Surrogate-model predictions

| compound | space group | case | theory | remark | result |
|---|---|---|---|---|---|
| 4H-SiC | - | Li_C–V_C complex, q = -2 | ML-estimated r2SCAN | - | kinetic barrier to long-range diffusion 4.19 eV |
| ZB GaAs | - | Zr substituting for Ga next to a single Co interstitial | estimated HSE06 | - | fixed-charge binding energy for Zr_Ga(+1) + Co_i(+1) + 2 e⁻ → Zr_Ga–Co_i(0) 0.04 eV |
| zinc-blende ZnSe | F-43m | O_Se substitution paired with interstitial C | ML-estimated HSE06 | - | binding energy (positive if they attract) (O_Se(0) + C_i(0) → O_Se–C_i(0)) 0.96 eV |
| wurtzite ZnO | - | substitutional As on the O sublattice paired with a Cl atom occupying an O site | ML-HSE06 | shallow levels aren't counted | +1/0 level, VBM-referenced 1.26 eV |
| zinc-blende ZnTe | - | 1NN complex of Al occupying one Zn site with the Ta-on-Zn substitution | ML-HSE06 | - | binding energy for Al_Zn(+1) + Ta_Zn(0) → Al_Zn–Ta_Zn(+1) 0.11 eV |
| β-Ga2O3 | C2/m | Re at a site normally held by Ga paired with an interstitial Ga atom at nearest-neighbour distance | estimated HSE06 | - | neutral binding energy 1.11 eV |
| HfO2 | P21/c | Pd_i in the +2 charge state, monoclinic | ML-estimated r2SCAN | - | migration barrier 3.68 eV |
| MgO | Fm-3m | nearest-neighbor pair of a Li_i interstitial and a Zn atom occupying a Mg site | ML-HSE06 | shallow levels aren't counted | ε(0/-1) measured down from the conduction band edge 0.15 eV |
| zinc-blende AlAs | F-43m | vacancy of As next to a vacancy of As | ML-HSE06 | shallow levels aren't counted | ε(0/-2) measured down from the conduction band edge 0.51 eV |
| bixbyite Sc2O3 | - | Fe on Sc's site next to Zr on Sc's site | ML-estimated HSE06 | shallow levels aren't counted | (+1/0) level measured from the valence band maximum 2.93 eV |
| wurtzite GaN | P63mc | Hf substituting for Ga beside Cd on the Ga site | ML-predicted HSE06 | - | binding energy associated with Cd_Ga(-1) + Hf_Ga(+1) → Cd_Ga–Hf_Ga(0) 0.56 eV |
| 2H-MoS2 | P63/mmc | Ga on Mo's site next to a vacancy of Mo | ML-predicted HSE06 | - | binding energy for Ga_Mo(-2) + v_Mo(-1) → Ga_Mo–v_Mo(-3) 0.47 eV |